Approximate values from a learned model (not calculations):

Formula, Symmetry, Functional, Incompressibility K [GPa]
RhAu3, I4/mmm, ML-r²SCAN, 176
Y2Ga6V, P-3m1, ML-r²SCAN, 86
hexagonal ScAg6Al, "P-6m2, #187", ML-r²SCAN, 104
rhombohedral bismuth diselenide (BiSe2), "R-3m, #166", ML-r²SCAN+rVV10, 29
tetragonal HfZn2Ge, "P4/mmm, #123", ML-r²SCAN, 119
tetragonal MgMn4In5, "P4/mmm, #123", ML-r²SCAN, 59
orthorhombic Sr7Hf4In3C2N2O4, "Cmmm, #65", ML-r²SCAN, 84
Sr7ScSb8Pd8, P63mc, ML-r²SCAN+rVV10, 64
S3Pt8In4, P63mc, ML-r²SCAN, 145
rhombohedral Zn2YCr3Te8, "R-3m, #166", ML-r²SCAN+rVV10, 56
tetragonal NdRuSi3, "I4mm, #107", ML-r²SCAN, 125
monoclinic RbVHP3O10, "C2, #5", ML-r²SCAN+U, 45
Sn2HfRh9, P4/mmm, ML-r²SCAN, 229
orthorhombic MgAuAl2, "Cmcm, #63", ML-r²SCAN, 91
tetragonal LaPtGa, "P4/nmm, #129", ML-r²SCAN, 88
Sr7TaSiGeN9, Cmc21, ML-r²SCAN, 88